monolayer PbI2 on Ag(111) was studied in ML-r2SCAN+rVV10, where its unrelaxed work of separation W_sep equals 0.4 J/m2.